Output of a DFT surrogate:

ML-r2SCAN+rVV10 run on IrV2S6 [C2/m] finished: colour CIELAB (L*) = 68.7
ML-DFT (r2SCAN) run on ZrVB4 [Immm] finished: colour CIELAB (L*) = 76.8
ML-DFT (r2SCAN) run on ScTaMnAlGa [I4mm] finished: colour CIELAB (L*) = 78.2
ML-DFT (r2SCAN) run on Li3LaBe3Zn4Pd2 [P3m1] finished: colour CIELAB (L*) = 84.4